Estimates, from a fitted model

# ML-estimated fundamental gap [electron-volts]; ML-estimated room-temperature thermal conductivity [W m⁻¹ K⁻¹]; ML-estimated tensile modulus [gigapascals]
VCoO4: 1.60 5.8 145
Dy1.8Tb0.2O3: 5.07 5.2 175
Cu0.59Ga0.5635Al0.0115Ge0.42S2: 2.42 2.17 78
K2Mg3Sn2S8: 2.75 1.45 37.9
Cs3Ta9W0.08Te3.92O32: 3.71 1.75 133
LiAl0.94Cr0.06B14: 1.63 21.0 409
MnTe8.4O0.6: 0.62 0.90 36.5
P-31c CrBTeO6: 2.77 8.2 200